Surrogate-model predictions

Calculations on the interstitial N atom [-1] in GaP (zinc-blende) with ML-r2SCAN yield a long-range migration barrier of 1.49 eV.
Calculations on F on As's site next to Hf on Ga's site in zinc-blende GaAs with surrogate HSE06 yield a Fermi-level-dependent binding energy at the valence band's top of -0.2 eV.
Calculations on B on Ge's site next to interstitial F in germanium with ML-HSE06 yield a binding energy (positive if they attract) (B_Ge(-1) + F_i(+1) → B_Ge–F_i(0)) of 0.72 eV.
With estimated HSE06, we obtain for Ca on the Hf sublattice paired with Cu occupying one Hf site at nearest-neighbour distance in monoclinic HfO2 a binding energy (positive if they attract) (Ca_Hf(0) + Cu_Hf(-1) → Ca_Hf–Cu_Hf(-1)) of 1.28 eV.
With ML-HSE06, we obtain for C on Al's site next to interstitial Cu in α-Al2O3 a binding energy evaluated at the conduction band's bottom of 4.17 eV.
Calculations on the Mg-on-C substitution adjacent to substitutional Ge on the Si site in 4H-SiC with ML-predicted HSE06 yield a neutral complex dissociation energy of 0.36 eV.
Calculations on one Ti atom in place of a host W atom next to Ti occupying one W site in 2H-WSe2 (space group P63/mmc) with surrogate HSE06 yield a binding energy (positive if they attract) (between neutral defects) of 0.11 eV.
Calculations on a complex of a Fe_Ga substitution and a P_Ga substitution in wurtzite GaN with estimated HSE06 (remark: shallow levels aren't counted) yield a (+2/+1) level measured from the valence band maximum of 1.64 eV.
Calculations on cobalt migration by the vacancy mechanism in Si (space group Fd-3m) (diamond-cubic, on Si's site, paired with a vacancy of Si, charge 0) with ML-estimated r2SCAN yield an activation energy for migration of 1.12 eV.
With ML-estimated r2SCAN, we obtain for vacancy-mediated fluorine diffusion in W (space group Im-3m) (bcc, on W's site, paired with a vacancy of W) a migration barrier of 1.68 eV.
With estimated HSE06, we obtain for a complex of Be on the Ga site and a Sc atom occupying a Ga site in beta-Ga2O3 (space group C2/m) an energy lowering upon pairing, Be_Ga(-1) + Sc_Ga(0) → Be_Ga–Sc_Ga(-1) of 0.11 eV.
Calculations on the C_B-P_N complex in bulk hexagonal BN with ML-HSE06 yield a binding energy (positive if they attract) (C_B(+1) + P_N(0) → C_B–P_N(+1)) of 1.05 eV.
Calculations on a complex of lanthanum at a silicon site and a phosphorus atom occupying a nitrogen site in β-Si3N4 (space group P63/m) with surrogate HSE06 yield a binding energy (Fermi level at the valence band's top) of 3.33 eV.
Calculations on an I atom occupying an O site beside F replacing an O atom in Cu2O (space group Pn-3m) with ML-predicted HSE06 yield a binding energy evaluated at the conduction band's bottom of 0.11 eV.
Calculations on C(Zn) diffusing via V(Zn) with charge -2 in ZnSe (zinc-blende) with estimated r2SCAN yield a migration barrier of 2.14 eV.
With ML-predicted r2SCAN, we obtain for N_O + V_O complex, q = +3 in ZrSiO4 (zircon-type) a diffusion barrier of 2.12 eV.